crystal & symmetry & system & method & E$_{form}$ [eV] \\
\hline
W4CAl2 & Cm & neutral Al vacancy, Al-rich & ML-r2SCAN & 2.0 \\
CaCuO$_{2}$ & #63 & neutral oxygen vacancy, oxygen-rich environment & ML-r2SCAN & 2.9 \\
Y2ZnIn2 & Amm2 & neutral Y vacancy, Y-rich & ML-r2SCAN & 2.7 \\
Pr$_{3}$S$_{3}$Sc & #161 & neutral sulfur vacancy, sulfur-rich environment & ML-r²SCAN+rVV10 & 5.0 \\
C$_{14}$H$_{9}$MnO$_{7}$ & #2 & neutral carbon vacancy, carbon-rich environment & ML-r2SCAN & 0.2 \\
YFeCo2Sn2Pt6 & I4/mmm & neutral Sn vacancy, Sn-rich & ML-r2SCAN & 1.8 \\
Ba$_{2}$CrN$_{3}$ & #2 & neutral chromium vacancy, chromium-rich environment & ML-r2SCAN & 5.0 \\
Ga4BSb5 & R3m & neutral Ga vacancy, Ga-rich & ML-r²SCAN+rVV10 & 1.9 \\